a-Hf–Ta–Si–O (18.2 at.% Hf, 8 at.% Ta, 5.8 at.% Si and 68 at.% O) / ML-r²SCAN with HSE06's shift (remark: a learned potential made the glass; this method failed a lab check) / predicted Tauc gap: 5.07 eV
Fe7Se in Fm-3m, no. 225 / ML-GGA-PBEsol / predicted band gap: 0.00 eV
TiSi on AlN(000-1) / ML-r2SCAN meta-GGA / interface energy: 2.26 J/m²
bilayer Nb2PdTe6 / ML-r²SCAN+rVV10 (remark: this method failed a lab check) / work of separation: 0.360 J/m²
Cs2Cu3TiF12 in P2_1/c, no. 14 / ML-r2SCAN meta-GGA / shear modulus: 19.3 GPa
Li3Y2PuS6 in C2/m, no. 12 / ML-r2SCAN meta-GGA / bulk modulus: 48.5 GPa
a-SnSbSe (atomic ratio Sn:Sb:Se = 15:13:72) / ML-r2SCAN meta-GGA (remark: a learned potential made the glass) / static dielectric constant: 16.4
Ca2Li3AsO6 in C2/m, no. 12 / ML-r2SCAN meta-GGA / electronic permittivity: 3.28
Ca5Sn3(110) in I4/mcm, no. 140 / ML-r2SCAN meta-GGA / work function: 2.90 eV
Pt2AuZn2 in P4/mbm / ML-r2SCAN meta-GGA / plasma frequency: 6.13 eV
RbKTe in Pnma, no. 62 / ML-r²SCAN and r²SCAN+rVV10 / electronic permittivity: 3.64
Cu(001) on a monazite-structured LaPO4(001) substrate / ML-r²SCAN+rVV10 with HSE06 band edges / electron barrier: 3.05 eV
BiAlSe in P21/m / ML-r2SCAN meta-GGA (remark: without LO-TO splitting) / highest zone-center phonon frequency: 398 cm⁻¹
a-Ta–Sr–O (23.4 at.% Ta, 9.1 at.% Sr and 67.5 at.% O) / ML-r²SCAN+rVV10 (remark: a learned potential made the glass) / formation energy: -3.16 eV/atom
K(110) on a HfO2(−111) (baddeleyite type) substrate / ML-r²SCAN+rVV10 with HSE06 band edges / electron barrier: 0.71 eV
ordered Cs0.5Na0.5LiS in P4/nmm, no. 129 / ML-r2SCAN meta-GGA / mean electron effective mass: 0.41 electron masses
a-AsSe (atomic ratio As:Se = 48:52) / an ML model of a learned potential / density: 4.26 g/cm³
CsNa3Sr4GeO7 in C2/c / ML-r2SCAN meta-GGA / formation energy: -2.19 eV per atom
ErS on Si(110), with segregated Al / ML-r2SCAN meta-GGA / interface energy: 0.68 J/m²
Y2O2(CO3) in Ama2 / ML-r2SCAN meta-GGA / electronic permittivity: 3.51
solid solution of hydrogen in silver at a temperature of 600 K / ML-r2SCAN meta-GGA / free energy of segregation to grain boundaries: 0.00 eV
Ba6ZrNp2SnO13 in R-3c / ML-r²SCANh / formation energy: -3.12 eV per atom
Ba2WGe2 in C2/m / ML-r2SCAN meta-GGA / plasma frequency: 1.64 eV
Ca7Tl3N2 in Cmmm, no. 65 / ML-r2SCAN meta-GGA / resistivity at 300 K: 47 μΩ cm